Rough figures, taken from calculations and perturbed at random

Crystal	Case	Method	Remark	Pair binding energy (Mg_Hf(0) + Nb_Hf(+1) → Mg_Hf–Nb_Hf(+1)) [eV]
m-HfO2	Nb atom occupying a Hf site beside Mg on the Hf site	approximate HSE06	the host may rearrange around Mg_Hf–Nb_Hf(+1)	-0.15